Machine-learning estimates (not first-principles results)

Crystal & Method & Remark & Hole barrier from the first layer into the second [eV] \\
\hline
junction between In$_{0.5625}$Al$_{0.4375}$As$_{0.6875}$P$_{0.3125}$ and In$_{x}$Al$_{1-x}$P (x = 0.5625) on GaAs$_{0.375}$P$_{0.625}$(001) & ML-HSE06+SOC & this method failed a lab check & 0.5 \\
junction between ZnS$_{1-x}$Se$_{x}$ (x = 0.25) and Si$_{1-x}$Ge$_{x}$ (x = 0.3125) on Si$_{0.1875}$Ge$_{0.8125}$(001) & ML-HSE06+SOC & this method failed a lab check & -1.3 \\
junction between AlAs$_{0.625}$P$_{0.1875}$Sb$_{0.1875}$ and Ge on ZnSe(001) & ML-HSE06+SOC & this method failed a lab check & -0.9 \\
Zn0.5Mg0.5Se/ZnSe on Si0.71875Ge0.28125(001) & ML-HSE06+SOC & this method failed a lab check & -0.4 \\